Estimated by a model fitted to DFT

Calculations on interstitial sulfur (S_i) diffusion in orthorhombic Si2N2O (q=+2) with ML-predicted r²SCAN yield a migration barrier of 0.89 eV. Calculations on diffusion of the Ta_C-V_C complex in 4H-SiC (q=+1) with estimated r²SCAN yield a migration barrier of 5.33 eV. Calculations on diffusion of the Te_P-V_P complex in InP (q=+2) with ML-r²SCAN yield a migration barrier of 2.62 eV. With surrogate r²SCAN, we obtain for interstitial scandium (Sc_i) diffusion in MgO (q=+3) a migration barrier of 2.26 eV. Calculations on diffusion of the Cr_C-V_C complex in rock salt TaC with ML-predicted r²SCAN yield a migration barrier of 4.21 eV. With ML-predicted r²SCAN, we obtain for diffusion of the B_Ga-V_Ga complex in GaSb (q=-2) a migration barrier of 2.03 eV. With surrogate r²SCAN, we obtain for diffusion of the Ga_N-V_N complex in β-Si3N4 (q=+1) a migration barrier of 4.43 eV. With ML-HSE06, we obtain for interstitial ruthenium (Ru_i) diffusion in polar orthorhombic HfO2 (q=+4) a migration barrier of 3.32 eV. With ML-HSE06, we obtain for Zr migration by the interstitial mechanism in WSe2 (space group P63/mmc) (bulk 2H, charge +2) a migration barrier of 1.7 eV. Calculations on interstitial sulfur (S_i) diffusion in ZnSe (q=+2) with ML-predicted r²SCAN yield a migration barrier of 0.83 eV. With ML-r²SCAN, we obtain for interstitial boron (B_i) diffusion in wurtzite BeO (q=+1) a migration barrier of 1.11 eV. With ML-r²SCAN, we obtain for interstitial zirconium (Zr_i) diffusion in bixbyite In2O3 (q=+2) a migration barrier of 1.81 eV. Calculations on He migration by the interstitial mechanism in Nb (space group Im-3m) (bcc) with surrogate r²SCAN yield a migration barrier of 0.16 eV. Calculations on W migration by the interstitial mechanism in ZrO2 (space group P42/nmc) (tetragonal, charge +2) with surrogate HSE06 yield a migration barrier of 2.15 eV. Calculations on interstitial antimony (Sb_i) diffusion in θ-Al2O3 (q=+1) with ML-predicted r²SCAN yield a migration barrier of 0.48 eV. With ML-predicted r²SCAN, we obtain for diffusion of the Cr_Ti-V_Ti complex in rock salt TiC a migration barrier of 5.06 eV. Calculations on Ga migration by the interstitial mechanism in Cu2O (space group Pn-3m) (cuprite, charge +1) with ML-predicted HSE06 yield a migration barrier of 0.53 eV. With estimated r²SCAN, we obtain for Cd migration by the interstitial mechanism in AlN (space group P63mc) (wurtzite, charge 0) a migration barrier of 0.58 eV. Calculations on diffusion of the F_Te-V_Te complex in ZnTe (q=+2) with estimated r²SCAN yield a migration barrier of 1.67 eV. With estimated HSE06, we obtain for F migration by the vacancy mechanism in GaAs (space group F-43m) (zinc-blende, on As's site, paired with a vacancy of As, charge -1) a migration barrier of 2.69 eV. Calculations on interstitial gallium (Ga_i) diffusion in rhombohedral LaAlO3 (q=+3) with ML-predicted r²SCAN yield a migration barrier of 0.89 eV. Calculations on diffusion of the Mo_Au-V_Au complex in Au with ML-r²SCAN yield a migration barrier of 1.1 eV. Calculations on B migration by the interstitial mechanism in Ga2O3 (space group C2/m) (β-phase, charge -1) with estimated HSE06 yield a migration barrier of 1.66 eV. Calculations on interstitial manganese (Mn_i) diffusion in Ge (q=+2) with ML-r²SCAN yield a migration barrier of 0.48 eV.